Machine-learning estimates for materials that may not exist:

Q: What does ML-r2SCAN give for a (112) slab of tetragonal LaPt3In (space group P4/nmm)?
A: The surface energy per unit area is 1.13 J m⁻².

Task: estimate the ML-PBEsol result for a (112) slab of tetragonal ZrTe2Au3Se2 (space group P4/mmm).
Answer: surface energy per unit area 0.29 J m⁻²

Task: estimate the ML-r2SCAN result for the (11-1) surface of Sn7HfMo8O32 (space group C2).
Answer: surface energy per unit area 0.40 J m⁻²

Task: estimate the ML-r2SCAN result for a (100) slab of triclinic Bi2Cd3O6 (space group P-1).
Answer: surface energy per unit area 0.44 J m⁻²